Surrogate-model predictions

Crystal & Theory & Remark & W$_{sep}$ [J m-2] \\
\hline
I4/mmm In (101) grown on R$\bar{3}$c Zr$_{3}$O (11$\bar{2}$3) & ML-estimated r2SCAN+rVV10 & - & 2.65 \\
P4/nmm ZrS(001) on I4/mmm Ba2ZrS4(001) & ML-estimated r2SCAN+rVV10 & this method failed a lab check: work of separation & 0.63 \\
P6$_{3}$/mmc Mo$_{2}$GaC (10$\bar{1}$0) grown on P6$_{3}$/mmc Ti$_{2}$GaN (10$\bar{1}$0) & ML-estimated r2SCAN+rVV10 & - & 4.04 \\
P6$_{3}$/mmc Ta$_{2}$AlC (0001) grown on F$\bar{4}$3m InSb (100) & ML-estimated r2SCAN+rVV10 & this method failed a lab check: work of separation & 2.74 \\
Im$\bar{3}$m Fe (100) grown on Pm$\bar{3}$m TbZn (100) & ML-estimated r2SCAN+rVV10 & - & 3.24 \\
F$\bar{4}$3m CuCl (100) grown on Pm$\bar{3}$m PbTiO$_{3}$ (100) & ML-estimated r2SCAN+rVV10 & - & 0.86 \\
Pm$\bar{3}$m ScPt$_{3}$ (100) grown on P2$_{1}$/m Y$_{2}$S$_{3}$ (10$\bar{1}$) & ML-estimated r2SCAN+rVV10 & this method failed a lab check: work of separation & 1.75 \\
Cmcm ScSi (111) grown on P4/mmm CoPt (001) & ML-estimated r2SCAN+rVV10 & - & 4.38 \\
Pm$\bar{3}$m FeNi$_{3}$ (110) grown on Pca2$_{1}$ ZrO$_{2}$ (110) & ML-estimated r2SCAN+rVV10 & this method failed a lab check: work of separation & 2.52 \\
Im$\bar{3}$m Li (110) grown on P4$_{2}$/mnm Ti$_{2}$N (111) & ML-estimated r2SCAN+rVV10 & - & 1.95 \\
Imm2 Cu$_{2}$SnTe$_{3}$ (101) grown on Pnma Pt$_{3}$Ge$_{2}$ (001) & ML-estimated r2SCAN+rVV10 & - & 1.18 \\
P4/mmm FePd(101) on R-3m B13C2(01-15) & ML-estimated r2SCAN+rVV10 & - & 3.47 \\